Surrogate-model predictions

Crystal	Space group	System	Method	Remark	Result
monoclinic HfO2	-	Cu–Ta complex (Cu_i–Ta_Hf)	ML-predicted HSE06 hybrid DFT	-	E_bind (positive if bound) for Ta_Hf^{0} + Cu_i^{-} -> (Ta_Hf–Cu_i)^{-} 0.52 eV
zinc-blende SiC	-	Pd–Pd complex (Pd_Si–Pd_Si)	surrogate HSE06 hybrid DFT	-	E_bind (positive if bound) for neutral defects 0.39 eV
theta-Al2O3	-	C–F complex (C_i–F_O)	ML-predicted HSE06 hybrid DFT	shallow levels aren't counted	transition level ε(−/0) measured from the VBM 4.17 eV
diamond cubic Si	Fd-3m	N–Hf complex (N_Si–Hf_Si)	ML-HSE06 hybrid DFT	-	E_bind (positive if bound) for Hf_Si^{0} + N_Si^{-} -> (Hf_Si–N_Si)^{-} 1.37 eV
C-type Y2O3	-	Co–Ca complex (Co_i–Ca_Y)	ML-HSE06 hybrid DFT	shallow levels aren't counted	transition level ε(−/0) measured from the VBM 4.56 eV
HfZrO4	Pc	Fe–Al complex (Fe_Zr–Al_Hf), ordered alloy	estimated HSE06 hybrid DFT	shallow levels aren't counted	transition level ε(−/0) measured from the VBM 1.23 eV
wurtzite GaN	P63mc	Sn on Ga's site next to interstitial Li	ML-HSE06 hybrid DFT	-	E_bind (positive if bound) for Sn_Ga^{+} + Li_i^{+} + 2 e⁻ -> (Sn_Ga–Li_i)^{0} -0.13 eV
β-Ga2O3	C2/m	Mg on Ga's site next to Mo on Ga's site	surrogate HSE06 hybrid DFT	-	E_bind (positive if bound) for Mg_Ga^{-} + Mo_Ga^{0} -> (Mg_Ga–Mo_Ga)^{-} 0.02 eV